Surrogate-model predictions

* wurtzite AlN (P63mc), S on N's site next to Ta on Al's site: ML-predicted HSE association energy (positive = bound) for S_N^• + Ta_Al^• ⇌ (S_N–Ta_Al)^•• -0.36 eV
* m-hafnium(IV) oxide, (Br_O–Ti_Hf) defect complex: estimated HSE association energy (positive = bound) for neutral defects 2.51 eV
* rutile TiO2 (P42/mnm), F on O's site next to Re on Ti's site: surrogate HSE association energy (positive = bound) for neutral defects 0.03 eV
* wurtzite GaN (P63mc), C on N's site next to Hf on Ga's site: ML-predicted HSE association energy (positive = bound) for neutral defects 2.91 eV